Surrogate-model predictions

hexagonal La2O3, Fe_La-F_i pair / surrogate HSE06 / binding energy for Fe_La(-3) + F_i(-1) → Fe_La–F_i(-4): 0.03 eV
diamond cubic Si, substitutional Ag on the Si site adjacent to Au at a site normally held by Si / ML-predicted HSE06 (remark: shallow levels aren't counted) / ε(-1/-2) above the valence band maximum: 1.05 eV
TiSi2 [Fddd], Zn_Si + V_Si complex, C54 / ML-estimated r2SCAN / migration enthalpy: 1.09 eV
wurtzite ZnO [P63mc], Ti on Zn's site next to interstitial vanadium (V, which isn't a vacancy) / surrogate HSE / association energy for Fermi level at the valence band maximum (positive = bound): -2.27 eV
alpha-Al2O3, F atom occupying an O site next to Fe substituting for Al / ML-predicted HSE06 (remark: shallow levels aren't counted) / transition level below conduction band (-2/-3): 0.42 eV
monoclinic HfO2, complex of a Mg atom occupying a Hf site and Si in place of one O atom / ML-HSE06 (remark: shallow levels aren't counted) / transition level above valence band (+4/+2): 2.31 eV
YF3 [Pnma], migration of interstitial copper, orthorhombic, charge 0 / ML-r2SCAN / migration barrier: 0.77 eV
rutile SnO2, Ga at a Sn site paired with substitutional Ge on the Sn sublattice / estimated HSE06 / binding energy (positive if they attract) (Ga_Sn(0) + Ge_Sn(0) → Ga_Sn–Ge_Sn(0)): 0.24 eV